At the ML-r2SCAN+rVV10 level, C5H16Br2O9Nb2Zn (P-1) shows a hole effective mass m_p* of 12 m₀.